Sr<sub>3</sub>In<sub>2</sub>O<sub>6</sub> (#167) by ML-r²SCAN → conduction-band effective mass 0.34 m_0
K<sub>2</sub>NpF<sub>6</sub> (#136) by ML-r²SCAN → conduction-band effective mass 33 m_0
CdGa<sub>2</sub>GeN<sub>4</sub> (#121) by ML-HSE06 with spin-orbit coupling where it matters, over all directions → conduction-band effective mass 0.178 m_0
C<sub>5</sub>H<sub>5</sub>ClO<sub>4</sub>S (#14) by ML-r²SCAN+rVV10 → conduction-band effective mass 5.3 m_0